{"formula": "hexagonal Mg(0001) deposited on monoclinic NbAs₂(001), fit 3", "xc": "ML-r2SCAN+rVV10", "work function difference (Mg minus NbAs₂) [eV]": -0.4}
{"formula": "hexagonal Mg(0001) deposited on cubic MgAu(111)", "xc": "ML-r2SCAN+rVV10", "work function difference (Mg minus MgAu) [eV]": -0.5}
{"formula": "β-Ta₂N(101̄0) deposited on pyrite-type PdAs₂(110)", "xc": "ML-r2SCAN+rVV10", "work function difference (Ta₂N minus PdAs₂) [eV]": -0.7}
{"formula": "Pnnm CuSe2(010) on Fm-3m ZrN(100)", "xc": "ML-r2SCAN+rVV10", "work function difference (CuSe₂ minus ZrN) [eV]": 3.1}
{"formula": "rutile-type RuO₂(100) deposited on hexagonal Tc(101̄0)", "xc": "ML-r2SCAN+rVV10", "work function difference (RuO₂ minus Tc) [eV]": 1.3}
{"formula": "I41/amd Sn(100) on Fd-3m MgCu2(111)", "xc": "ML-r2SCAN+rVV10", "work function difference (Sn minus MgCu₂) [eV]": -0.4}
{"formula": "Fm-3m ScS(100) on P4/mmm MnPt(001)", "xc": "ML-r2SCAN+rVV10", "work function difference (ScS minus MnPt) [eV]": -2.2}
{"formula": "P6/mmm NbB2(10-11) on P63/mcm Ta5N6(0001)", "xc": "ML-r2SCAN+rVV10", "work function difference (NbB₂ minus Ta₅N₆) [eV]": 0.6}
{"formula": "cubic Cu₃Au(111) deposited on tetragonal Fe₂B(101)", "xc": "ML-r2SCAN+rVV10", "work function difference (Cu₃Au minus Fe₂B) [eV]": 0.8}
{"formula": "face-centered cubic Pt(111) deposited on hexagonal YCu₅(112̄1)", "xc": "ML-r2SCAN+rVV10", "work function difference (Pt minus YCu₅) [eV]": 2.1}
{"formula": "R32 Ni3Se2(10-11) on Fm-3m Au(111)", "xc": "ML-r2SCAN+rVV10", "work function difference (Ni₃Se₂ minus Au) [eV]": -0.7}
{"formula": "orthorhombic V₂B₃(111) deposited on hexagonal Zr₅Si₃(0001)", "xc": "ML-r2SCAN+rVV10", "work function difference (V₂B₃ minus Zr₅Si₃) [eV]": 1.5}
{"formula": "orthorhombic WP₂(010) deposited on tetragonal Nb₄N₅(001)", "xc": "ML-r2SCAN+rVV10", "work function difference (WP₂ minus Nb₄N₅) [eV]": 2.0}
{"formula": "Cmcm SrSn(010) on P-6m2 NbN(10-11)", "xc": "ML-r2SCAN+rVV10", "work function difference (SrSn minus NbN) [eV]": -1.7}
{"formula": "I4/mmm WSi2(110) on Fm-3m HfC(100)", "xc": "ML-r2SCAN+rVV10", "work function difference (WSi₂ minus HfC) [eV]": 0.1}
{"formula": "face-centered cubic Pt(110) deposited on rhombohedral Bi(0001)", "xc": "ML-r2SCAN+rVV10", "work function difference (Pt minus Bi) [eV]": 1.4}
{"formula": "cubic YP(100) deposited on face-centered cubic Al(111)", "xc": "ML-r2SCAN+rVV10", "work function difference (YP minus Al) [eV]": -0.1}
{"formula": "hexagonal Zn(0001) deposited on cubic Laves phase NdMg₂(111)", "xc": "ML-r2SCAN+rVV10", "work function difference (Zn minus NdMg₂) [eV]": 1.0}
{"formula": "tetragonal Hf₂Ge(101) deposited on cubic TaN(100)", "xc": "ML-r2SCAN+rVV10", "work function difference (Hf₂Ge minus TaN) [eV]": 0.5}
{"formula": "hexagonal TaSi₂(0001) deposited on face-centered cubic Al(100)", "xc": "ML-r2SCAN+rVV10", "work function difference (TaSi₂ minus Al) [eV]": -0.1}
{"formula": "tetragonal CoGa₃(001) deposited on body-centered cubic W(110)", "xc": "ML-r2SCAN+rVV10", "work function difference (CoGa₃ minus W) [eV]": -0.4}
{"formula": "cubic SrHg(100) deposited on hexagonal Zr(0001)", "xc": "ML-r2SCAN+rVV10", "work function difference (SrHg minus Zr) [eV]": -0.5}
{"formula": "Fm-3m LaTe(100) on Pnma PtSi(011), fit 3", "xc": "ML-r2SCAN+rVV10", "work function difference (LaTe minus PtSi) [eV]": -2.2}
{"formula": "orthorhombic YSi(010) deposited on hexagonal MgB₂(101̄1)", "xc": "ML-r2SCAN+rVV10", "work function difference (YSi minus MgB₂) [eV]": -1.1}